Surrogate-model predictions for real and hypothetical materials.

With ML-r2SCAN+rVV10 with HSE06 band edges, we obtain for pyroxene-type BiGaO3(001) covered by rhombohedral Ni3S2(21-31) (remark: this method failed a lab check) an electron barrier of 0.62 eV.
With ML-r2SCAN+rVV10 with HSE06 band edges, we obtain for P-3m1 Ta2C(0001) on Fm-3m K2Te(110) (remark: this method failed a lab check) an electron barrier of 0.16 eV.
With ML-r2SCAN+rVV10 with HSE06 band edges, we obtain for rhombohedral MgAl2Se4(0001) covered by orthorhombic Mo2C(101) (remark: this method failed a lab check) an electron barrier of 0.18 eV.
With ML-r2SCAN+rVV10 with HSE06 band edges, we obtain for orthorhombic RuGa2(001) covered by trigonal Ni2In3(10-10) (remark: this method failed a lab check) an electron barrier of 0.81 eV.
With ML-r2SCAN+rVV10 with HSE06 band edges, we obtain for P42/mnm Ti2N(111) on I41/a SrMoO4(001) (remark: this method failed a lab check) an electron barrier of 0.58 eV.
With ML-r2SCAN+rVV10 with HSE06 band edges, we obtain for P63/mmc Ti(0001) on Pca21 ZrO2(210) (remark: this method failed a lab check) an electron barrier of 0.87 eV.
With ML-r2SCAN+rVV10 with HSE06 band edges, we obtain for Fm-3m Pd(111) on Fm-3m CdF2(111) (remark: this method failed a lab check) an electron barrier of 1.04 eV.
Calculations on zinc-blende BeTe(100) covered by orthorhombic Ru5Si3(100), fit 2 with ML-r2SCAN+rVV10 with HSE06 band edges (remark: this method failed a lab check) yield an electron barrier of 1.89 eV.
Calculations on tetragonal MgF2(110) covered by tetragonal Ti5Se4(110) with ML-r2SCAN+rVV10 with HSE06 band edges (remark: this method failed a lab check) yield an electron barrier of 1.83 eV.
Calculations on orthorhombic GeS(001) covered by tetragonal Nb21S8(110) with ML-r2SCAN+rVV10 with HSE06 band edges (remark: this method failed a lab check) yield an electron barrier of 1.07 eV.
Calculations on cubic BeS(110) covered by bcc Ta(110) with ML-r2SCAN+rVV10 with HSE06 band edges (remark: this method failed a lab check) yield an electron barrier of 1.16 eV.
With ML-r2SCAN+rVV10 with HSE06 band edges, we obtain for hexagonal BaAgSb(11-20) covered by bcc Ta(110) (remark: this method failed a lab check) an electron barrier of 0.15 eV.
Calculations on orthorhombic Ag2O3(010) covered by cubic LaRh2(110) with ML-r2SCAN+rVV10 with HSE06 band edges (remark: this method failed a lab check) yield an electron barrier of 0.17 eV.
With ML-r2SCAN+rVV10 with HSE06 band edges, we obtain for rhombohedral KSmS2(0001) covered by orthorhombic V3B4(001) (remark: this method failed a lab check; 4f levels left out) an electron barrier of 2.45 eV.
Calculations on hexagonal AlN(11-20) covered by hexagonal SrPd5(0001), fit 4 with ML-r2SCAN+rVV10 with HSE06 band edges (remark: this method failed a lab check) yield an electron barrier of 3.37 eV.
With ML-r2SCAN+rVV10 with HSE06 band edges, we obtain for P-6m2 WN(0001) on F-43m BP(110) (remark: this method failed a lab check) an electron barrier of 1.13 eV.
With ML-r2SCAN+rVV10 with HSE06 band edges, we obtain for cubic SrF2(111) covered by hexagonal MnSb(10-10) (remark: this method failed a lab check) an electron barrier of 3.61 eV.
With ML-r2SCAN+rVV10 with HSE06 band edges, we obtain for P63/mmc Hf(0001) on F-43m AlSb(110) (remark: this method failed a lab check) an electron barrier of 0.81 eV.
Calculations on I4/mmm NbPd3(101) on I4/mmm RbAgO(110) with ML-r2SCAN+rVV10 with HSE06 band edges (remark: this method failed a lab check) yield an electron barrier of 0.39 eV.
Calculations on TiO2(100) [P42/mnm] covered by tetragonal WSi2(001) with ML-r2SCAN+rVV10 with HSE06 band edges (remark: this method failed a lab check) yield an electron barrier of 0.48 eV.
Calculations on zircon-type HfSiO4(101) covered by hexagonal Ti3Se4(10-10) with ML-r2SCAN+rVV10 with HSE06 band edges (remark: this method failed a lab check) yield an electron barrier of 2.92 eV.
Calculations on Fm-3m Au(100) on I4/mmm Ba2ZrS4(001) with ML-r2SCAN+rVV10 with HSE06 band edges (remark: this method failed a lab check) yield an electron barrier of -0.23 eV.
Calculations on cubic MgTe2(100) covered by Heusler Co2FeSi(100) with ML-r2SCAN+rVV10 with HSE06 band edges (remark: this method failed a lab check) yield an electron barrier of 1.06 eV.
Calculations on cubic Si(100) covered by cubic LaNi2(111) with ML-r2SCAN+rVV10 with HSE06 band edges (remark: this method failed a lab check) yield an electron barrier of 0.52 eV.